Learned estimates of DFT results for real and hypothetical materials (not simulated directly)

ML-r2SCAN gives Mn$_2$Ni$_9$Zn (#123) a reflectance (450 nm) of 60.8 %. ML-r2SCAN+rVV10 gives La5ZnSe4 (I4/mmm) a reflectance (450 nm) of 21.5 %.